Output of a DFT surrogate for materials that may not exist:

* triclinic C14H15ClO2S [No. 2]: ML-r²SCAN+rVV10 effective hole mass 10.4 m0
* (010) monoclinic C7H4O3Pb surface [No. 14], from the bulk band edges: ML-r²SCAN+U VBM depth below vacuum 5.83 eV
* Hf2TiO6 [Pca21], (110) surface: ML-r²SCAN VBM depth below vacuum 6.86 eV
* hexagonal lithium sulphide (Li2S) [No. 194]: ML-HSE06+D3 predicted band-gap energy 4.07 eV
* ZrSe3(001) with a NaI(100) overlayer: ML-r²SCAN+rVV10 (remark: this method failed a lab check) W_sep 0.22 J/m2
* hexagonal BeGeN2 [No. 175]: ML-HSE predicted band-gap energy 4.66 eV
* BaHf0.75Ti0.25O3/CaSnO3 heterostructure, coherently strained to (001)-oriented Ca0.5Pb0.5Zr0.5Ge0.5O3: an ML model of a dielectric-dependent hybrid with spin–orbit coupling (remark: this method failed a lab check) valence band offset (first layer relative to the second layer) 0.52 eV
* a-SiO2/a-HfO2 (oxide layer: 75% Rb + 25% Gd): ML-r²SCAN (remark: a learned potential made the glass; this method failed a lab check; the HfO2 is largely crystalline) threshold voltage shift -1.721 V